| compound | space group | system | method | remark | result |
|---|---|---|---|---|---|
| ordered HgSe0.2S0.8 | R3m | - | ML-r2SCAN | - | G 14 GPa |
| K2RbHo3Te6 | P-421m | (001) surface | an ML model of the study of adsorption in HSE06+D4 (starting from r²SCAN's structures) | - | HSE06-D4 adsorption energy of CO -0.3 eV |
| (111) TlAg4Te3 surface | Pmmm | - | ML-r2SCAN | - | work function Φ 4.8 eV |
| ordered K1.5Na0.5CrO4 | P2_1 | - | ML-r2SCAN | - | heat of formation -2.1 eV atom⁻¹ |
| (110) Na11NiMo6O24 surface | P1 | - | ML-r2SCAN | - | specific surface energy 0.4 J/m² |
| β-Ga2O3/β-Al1.5Ga0.5O3 interface, coherently strained to (001)-oriented β-Ga2O3 | - | - | an ML model of a dielectric-dependent hybrid with spin–orbit coupling | this method failed a lab check | band offset VBM(first layer) − VBM(second layer) 0.3 eV |
| a-HfO2–Sn3Ta interface | - | - | ML-r2SCAN | a learned potential made the glass; this method failed a lab check | effective work function 4.3 eV |
| AlN (000-1) contacted by PtGe2 | - | - | ML-r²SCAN with HSE06 band edges | this method failed a lab check | Φ_Bn 2.8 eV |